Approximate values from a learned model for materials that may not exist (not simulated directly).

Calculations on Se3Tl2(01-18) surface [R-3m, no. 166] with ML-r2SCAN+rVV10 yield a surface energy of 0.3 J/m2.